Surrogate-model predictions

* Si2N2O(110)/Ta2O5(110) junction: ML-r2SCAN+rVV10 work of interfacial separation 1.7 J m⁻²
* TiGa3(112)/Si3Ge(112) [diamond structure (110)] junction: ML-r2SCAN+rVV10 (remark: this method failed a lab check: work of separation) work of interfacial separation 2.3 J m⁻²
* Er(10-10)/cubic ZnS(110) junction: ML-r2SCAN+rVV10 (remark: this method failed a lab check: work of separation) work of interfacial separation 2 J m⁻²
* R-3c ZnCO3(10-14) on I41/amd ZrSiO4(110): ML-r2SCAN+rVV10 work of interfacial separation 0.6 J m⁻²
* TiSi2(111) (Fddd)/Ni2Ge(101) junction: ML-r2SCAN+rVV10 work of interfacial separation 3 J m⁻²
* Pm-3m FeNi3(100) on Fd-3m PrMg2(110): ML-r2SCAN+rVV10 work of interfacial separation 3.4 J m⁻²
* Fm-3m Cu(100) on Pnma SrH2(100): ML-r2SCAN+rVV10 (remark: this method failed a lab check: work of separation) work of interfacial separation 1.5 J m⁻²
* Au(111) bonded to Na2O(111) (antifluorite structure): ML-r2SCAN+rVV10 (remark: this method failed a lab check: a work of adhesion's change between two substrates) work of separation (WoS) 0.7 J m⁻²
* LaZn5(11-21)/BP(110) junction: ML-r2SCAN+rVV10 (remark: this method failed a lab check: work of separation) work of interfacial separation 2 J m⁻²
* MoC(10-11)/hexagonal MoTe2(0001) junction: ML-r2SCAN+rVV10 (remark: this method failed a lab check: work of separation) work of interfacial separation 1.1 J m⁻²
* Cu2CdGeS4(010)/CaPtO3(010) junction: ML-r2SCAN+rVV10 work of interfacial separation 0.9 J m⁻²
* ZrTe5(010)/GaAs(111)A junction: ML-r2SCAN+rVV10 (remark: this method failed a lab check: work of separation) work of interfacial separation 0.5 J m⁻²
* tetragonal BaTiO3(100)/HfSe3(001) junction: ML-r2SCAN+rVV10 work of interfacial separation 0.5 J m⁻²
* Zr2InN(10-10)/Th(111) junction: ML-r2SCAN+rVV10 work of interfacial separation 1.7 J m⁻²
* Ti5Si3(10-10)/WN(10-10) junction: ML-r2SCAN+rVV10 work of interfacial separation 4.1 J m⁻²
* CuGaSe2(101)/tetragonal GeO2(101) junction: ML-r2SCAN+rVV10 work of interfacial separation 0.5 J m⁻²